compound, space group, system, theory, remark, result
tetragonal TaAcO4, I41/a, -, ML-GW (G0W0 from HSE06), -, predicted E_gap 7.6 eV
monoclinic PdCu2AgF8, C2/m, -, ML-r²SCAN, -, bulk modulus B 77 GPa
hexagonal Ti2InN(0001) grown on cubic LiBr(100), -, -, ML-r2SCAN+rVV10, this method failed a lab check, interfacial work of separation 0.7 J/m²
monoclinic CrSbS4, C2/m, -, ML-r2SCAN+rVV10, -, predicted E_gap 0.8 eV
"a-Te-Ba-Se (27 at.% Ba and 5 at.% Se, balance Te)", -, -, ML-r2SCAN with HSE06's shift, a learned potential made the glass; this method failed a lab check, predicted optical band gap (Tauc) 1.3 eV
Ti4MoIr3, Im-3m, (321) surface, ML-r²SCAN, -, surface energy σ 2.7 J/m²
(102) tetragonal MnBeCu2Te4 surface, I-42m, -, ML-r2SCAN+rVV10, -, surface energy σ 0.5 J/m²
"amorphous SiO2/HfO2 with an oxide layer of Tl, at 10.9×10¹⁴ cations/cm²", -, -, ML-r²SCAN, a learned potential made the glass; this method failed a lab check; the HfO2 is largely crystalline, threshold voltage shift -1.16 V